These calculated values have been blurred a little, so none is exact

zinc-blende GaP, missing P atom beside O at a P site
functional: approximate HSE06
remark: the host may rearrange around O_P–v_P(+2); the host may rearrange around O_P–v_P(0); O_P–v_P can rearrange into a lower defect
ε(+2/0) − E_V: 0.61 eV

diamond, C vacancy beside B on the C site
functional: approximate HSE06
depth of the 0/-1 level below the CBM: 3.24 eV